compound	symmetry	case	theory	remark	result
TlBrH	R-3m	(0001) surface plane	ML-r²SCAN+rVV10	-	surface energy per unit area 0.1 J/m²
a-SiO2/a-HfO2 (oxide layer: 75% In + 25% Eu)	-	-	ML-r2SCAN	a learned potential made the glass; this method failed a lab check; the HfO2 is largely crystalline	threshold voltage shift -0.22 V
Ga79Ge21 glass	-	-	ML-r²SCAN+rVV10	a learned potential made the glass	formation energy E_f 0.1 eV atom⁻¹
AgMg2InTe4	Cm	-	ML-r²SCAN and r²SCAN+rVV10	-	total (electronic + ionic) dielectric constant 10
NiGe/3C-SiC(100) interface	-	-	ML-r²SCAN with HSE06 band edges	this method failed a lab check	barrier height ΦBn 0.6 eV
BeCN2	P63cm	-	ML-r²SCANh	without LO-TO splitting	highest Γ-point phonon frequency 2036 cm-1
amorphous Si0.69Y0.31O0.79N0.7	-	-	ML-r²SCAN+rVV10	a learned potential made the glass	formation energy E_f -2.3 eV atom⁻¹
Cr	I-43m	isolated Ni solute atom	ML-r2SCAN	-	E_sol relative to the pure solute element 0.2 eV